Surrogate-model predictions

Within ML-estimated r2SCAN+rVV10, Pnma Ca3SiO(001) on top of P4_2/mnm ZnF2(110) is found to have an interfacial work of separation of 1.7 J/m2.

Pm-3m Ni3Si(110) on top of R-3c TeO3(0001) was studied in ML-estimated r2SCAN+rVV10 (remark: this method failed a lab check: work of separation), where its interfacial work of separation equals 4.3 J/m2.

P6_3/mmc WB2(0001) on top of Pmmn RuB2(100) was studied in ML-estimated r2SCAN+rVV10, where its interfacial work of separation equals 5.2 J/m2.

P63/mmc La(0001) on Pm-3m HoMg(100) was studied in ML-estimated r2SCAN+rVV10, where its interfacial work of separation equals 1.8 J/m2.

Im-3m W(110) on top of P4/nmm BiOBr(001) was studied in ML-estimated r2SCAN+rVV10 (remark: this method failed a lab check: work of separation), where its interfacial work of separation equals 0.5 J/m2.

Within ML-estimated r2SCAN+rVV10, R-3m KLaTe2(10-14) on top of Ia-3 AgSbF6(100) is found to have an interfacial work of separation of 0.9 J/m2.

Fm-3m ZrN(100) on top of Pnma Co2Si(100) was studied in ML-estimated r2SCAN+rVV10, where its interfacial work of separation equals 4.1 J/m2.

Within ML-estimated r2SCAN+rVV10, I4/mmm Y2BiO2(101) on top of Fm-3m Co2FeAl(111) is found to have an interfacial work of separation of 2.3 J/m2.

Fm-3m NaF(100) on top of Fm-3m Cs2SnCl6(100) was studied in ML-estimated r2SCAN+rVV10, where its interfacial work of separation equals 0.2 J/m2.

Within ML-estimated r2SCAN+rVV10, Cc Cu2SiS3(010) on top of I-42m Zr3GeO8(001) is found to have an interfacial work of separation of 0.9 J/m2.

Within ML-estimated r2SCAN+rVV10, Pm-3m TbHg(110) on top of P2_13 FeSi(110) (remark: this method failed a lab check: work of separation) is found to have an interfacial work of separation of 2.9 J/m2.

Within ML-estimated r2SCAN+rVV10, Pb(111) on SiC(10−10) (4H structure) (remark: this method failed its lab check) is found to have an interfacial work of separation of 1.9 J/m2.

Fm-3m Ag(111) on I4/mmm Pt2Si(112) was studied in ML-estimated r2SCAN+rVV10, where its interfacial work of separation equals 2.4 J/m2.

Within ML-estimated r2SCAN+rVV10, P6_3/mmc TiSe(10-10) on top of Pmmn Cu3Sn(001) is found to have an interfacial work of separation of 1 J/m2.

Within ML-estimated r2SCAN+rVV10, P6_3mc Ru7B3(0001) on top of Fm-3m PtIn2(111) is found to have an interfacial work of separation of 2.8 J/m2.

Fm-3m GdSb(100) on P63/mmc GaSe(0001) was studied in ML-estimated r2SCAN+rVV10 (remark: this method failed a lab check: work of separation), where its interfacial work of separation equals 0.7 J/m2.